Predictions of a model fitted to DFT.

[ML-DFT-HSE06] trigonal MgLuInBr6 (P312, #149): estimated E_g = 3.83 eV
[ML-DFT-HSE06] tetragonal Ba3FeNO7 (I4mm, #107): estimated E_g = 2.24 eV
[ML-DFT-HSE06] CrThBr6 (P-31c): estimated E_g = 2.85 eV
[ML-DFT-HSE06] NaAlNb(VO4)3 (R3c): estimated E_g = 4.11 eV
[ML-DFT-HSE06] hexagonal NaBaN (P6_3/mmc, #194): estimated E_g = 1.27 eV
[ML-DFT-HSE06] Ta4Ni2Pt3 (Imm2): estimated E_g = 0.00 eV
[ML-DFT-HSE06] KHg2F5 (P4/n): estimated E_g = 3.35 eV
[ML-DFT-HSE06] monoclinic PbHgSBr (P2_1/m, #11): estimated E_g = 1.46 eV
[ML-DFT-HSE06] triclinic TiV5(AsO4)6 (P1, #1): estimated E_g = 1.85 eV
[ML-DFT-HSE06] Sr4Hf4TiGe7O28 (P1): estimated E_g = 5.41 eV
[ML-DFT-HSE06] Na2BeSiO4 (P21/c): estimated E_g = 6.54 eV
[ML-DFT-HSE06] triclinic Cu3TeSe2F12 (P1, #1): estimated E_g = 2.92 eV
[ML-DFT-HSE06] trigonal Dy4Ho6C5Se2O3 (P3m1, #156) (remark: 4f levels left out): estimated E_g = 0.19 eV
[ML-DFT-HSE06] trigonal RbSnFeBr6 (P312, #149): estimated E_g = 1.41 eV
[ML-DFT-HSE06] monoclinic Ti2Ta3Co4CuGe5 (C2, #5): estimated E_g = 1.47 eV
[ML-DFT-HSE06] triclinic RbLiCeZnAgBr9 (P-1, #2): estimated E_g = 1.58 eV
[ML-DFT-HSE06] Sr3Ca3Hg6WO15 (R-3): estimated E_g = 3.37 eV
[ML-DFT-HSE06] monoclinic Cs2MgCdCo4Cl16 (P2_1, #4): estimated E_g = 1.71 eV
[ML-DFT-HSE06] Magnus's green salt (dichlorodiammineplatinum(II)): estimated E_g = 2.76 eV
[ML-HSE06 with spin-orbit coupling] Sc4Ti2VGeSe6 (C2): estimated E_g = 0.50 eV
[ML-DFT-HSE06] monoclinic RaGe(AsO4)2 (C2/m, #12): estimated E_g = 4.97 eV
[ML-DFT-HSE06] GePt2O4 (P-1): estimated E_g = 0.23 eV
[ML-DFT-HSE06] rhombohedral Ba3Sr3SbO8 (R-3m, #166): estimated E_g = 0.06 eV
[ML-G0W0 with spin-orbit coupling] LiSrAgGeS4 (I-4): estimated E_g = 2.87 eV
[ML-DFT-HSE06] monoclinic RbSrLaAu2Se3 (C2/c, #15): estimated E_g = 1.57 eV
[ML-G0W0 with spin-orbit coupling] MgHg2CdSe4 (I-42m): estimated E_g = 1.17 eV
[ML-DFT-HSE06] Cs3UCl7 (Cm): estimated E_g = 3.28 eV
[ML-DFT-HSE06] tetragonal TlAgZn2O4 (I-42m, #121): estimated E_g = 0.40 eV
[ML-DFT-HSE06] orthorhombic PbGa2O2S2 (Cccm, #66): estimated E_g = 3.27 eV
[ML-DFT-HSE06] orthorhombic GeSi2O4SeS (I2_12_12_1, #24): estimated E_g = 4.29 eV
[ML-DFT-HSE06] SrLaMnSbO6 (P21): estimated E_g = 3.18 eV
[ML-DFT-HSE06] monoclinic Dy2PdGeO6 (P2_1/c, #14) (remark: 4f levels left out): estimated E_g = 3.11 eV